Approximate values: calculated results with some random noise added.

The predicted trap level Et − Ev (4+/2+) for fluorine at the oxygen position neighboring a vacancy on the nitrogen sublattice in N2OSi2 (No. 36) (remark: F_O–v_N(+4) may not be converged; F_O–v_N can rearrange into a lower defect; at or just beyond a band edge in HSE06), using approximate r²SCAN, is about -0.37 eV.
The trap level Et − Ev (1+/0) that approximate HSE assigns to germanium at the silicon position neighboring magnesium at the silicon position in beta-N4Si3 (remark: the host may rearrange around Ge_Si–Mg_Si(+1)) is about 0.1 eV.
Using approximate HSE, we find that the trap level Et − Ev (4+/3+) for F on O's site next to N on O's site in InGaZnO4 (P2/m, an ordered alloy) (remark: F_O–N_O(+4) may not be converged) is 0.57 eV.
Evaluating the trap level Et − Ev (8+/6+) for carbon at the oxygen position neighboring molybdenum at the indium position in bixbyite In2O3 (remark: the host may rearrange around C_O–Mo_In(+8); C_O–Mo_In(+8) may not be converged; C_O–Mo_In(+6) has rearranged away from the named sites; C_O–Mo_In(+6) may not be converged; the host may rearrange around C_O–Mo_In(+6); a level of C_O–Mo_In may be missing) with approximate PBE0 gives 1.40 eV.
In approximate PBE0, the trap level Et − Ev (1-/2-) associated with Ca on Al's site next to Mg on Al's site in wurtzite AlN (P63mc) is about 2.4 eV.
With approximate r²SCAN, the trap level Et − Ev (0/2-) for carbon at the nitrogen position neighboring carbon at the nitrogen position in β-N4Si3 is about 2.6 eV.
Note that the approximate PBE0 trap level Et − Ev (1+/2-) for a vacancy on the indium sublattice neighboring the hydrogen interstitial in bixbyite In2O3 (remark: the host may rearrange around v_In–H_i(+1)) is about 1.7 eV.
Based on approximate HSE, the trap level Et − Ev (0/1-) for aluminum at the silicon position neighboring the fluorine interstitial in low quartz (O2Si) (remark: Al_Si–F_i(0) can rearrange into a lower defect; Al_Si–F_i can rearrange into a lower defect) is estimated at about 2.16 eV.
According to approximate PBE0, the trap level Et − Ev (2-/4-) for boron at the silicon position neighboring phosphorus at the silicon position in beta-N4Si3 (remark: some electrons of B_Si–P_Si(-4) may be the host's own; B_Si–P_Si(-4) may not be converged) equals about 5.7 eV.
Property: trap level Et − Ev (1-/2-); system: germanium at the silicon position neighboring the carbon self-interstitial in 4H-CSi; approximate HSE value: 2.72 eV.
The approximate PBE0 number for the trap level Et − Ev (6+/4+) of nitrogen at the oxygen position neighboring yttrium at the zirconium position in m-O2Zr (remark: N_O–Y_Zr(+6) has rearranged away from the named sites; the host may rearrange around N_O–Y_Zr(+6); N_O–Y_Zr(+6) may not be converged) is about 0.8 eV.
Density functional theory with approximate PBE0 puts the trap level Et − Ev (2+/0) for magnesium at the aluminum position neighboring the hydrogen interstitial in alpha-Al2O3 (No. 167) at about 0.8 eV.
The trap level Et − Ev (2+/1+) that approximate HSE assigns to magnesium at the scandium position neighboring magnesium at the scandium position in C-type O3Sc2 (remark: the host may rearrange around Mg_Sc–Mg_Sc(+2); the host may rearrange around Mg_Sc–Mg_Sc(+1)) is 0.00 eV.
Approximate HSE puts the trap level Et − Ev (2-/3-) for a vacancy on the germanium sublattice neighboring the hydrogen interstitial in zinc-blende Si0.5Ge0.5 (No. 216, ordered mixed crystal) (remark: v_Ge–H_i(-2) can rearrange into a lower defect; v_Ge–H_i(-3) can rearrange into a lower defect; at or just beyond a band edge in HSE06) at 2.10 eV.
Evaluating the trap level Et − Ev (1+/0) for an oxygen-on-nitrogen antisite defect neighboring a vacancy on the silicon sublattice in sinoite (N2OSi2) (remark: O_N–v_Si can rearrange into a lower defect) with approximate HSE gives 2.14 eV.
Note that the approximate r²SCAN trap level Et − Ev (1+/2-) for nitrogen at the oxygen position neighboring yttrium at the hafnium position in monoclinic HfO2 (remark: the host may rearrange around N_O–Y_Hf(+1)) is about 1.61 eV.
The trap level Et − Ev (2+/1+) for aluminum at the hafnium position neighboring silicon at the hafnium position in ordered Hf0.5Zr0.5O2 (No. 7, ordered mixed crystal) (remark: the host may rearrange around Al_Hf–Si_Hf(+1); the host may rearrange around Al_Hf–Si_Hf(+2)), according to approximate r²SCAN, is about 0.06 eV.
